Crystal & Space group & Functional & Elastic constant C12 [GPa] \\
\hline
Cu9Au2Sn & P4/mmm & ML-r²SCAN & 131 \\
CaMg2Pd2Sn2 & R-3m & ML-r²SCAN & 57 \\
Ba2Al6In2O15 & P21/m & ML-r²SCAN & 84 \\
Ca2Ag2Bi & Im-3m & ML-r2SCAN+rVV10 & 39 \\
Fe2Ni13 & P-1 & ML-r²SCAN & 155 \\
Ba2BiRuO6 & Fm-3m & ML-r²SCAN & 83 \\
Mg3In2As4 & P21/c & ML-r²SCAN & 36 \\
Na2BaGaF7 & Imma & ML-r2SCAN+U & 37 \\
CaSb2O4 & P42/mbc & ML-r²SCAN & 38 \\
Ce6As5S & C2/m & ML-r2SCAN+rVV10 & 30 \\
CaPdCuAs2 & I-4m2 & ML-r²SCAN & 52 \\
Sc6As2P3S & C2/m & ML-r²SCAN & 42 \\
MgAg4Sb & C2/m & ML-r²SCAN & 67 \\
Ca2Pd4AlSn3 & P-4m2 & ML-r²SCAN & 61 \\
ZrMgSc2In & I-4m2 & ML-r²SCAN & 50 \\
Rh3ZnAl2 & P4/mmm & ML-r²SCAN & 139 \\
Ca2Pd4Ge3 & I-4m2 & ML-r²SCAN & 63 \\
K2NaCrF6 & Fm-3m & ML-r²SCAN & 24 \\
Ra2MnHfSe5 & Cmc21 & ML-r2SCAN+rVV10 & 28 \\
ScZrRuAl & P4mm & ML-r²SCAN & 79 \\
TiRu4Si3 & I4/mmm & ML-r²SCAN & 160 \\
Ta3Ru4Zn & Pmmm & ML-r²SCAN & 195 \\
La2Ni3AuAs4 & P-4m2 & ML-r²SCAN & 82 \\
Sr2LaIn3Sb3 & C2/m & ML-r2SCAN+rVV10 & 29 \\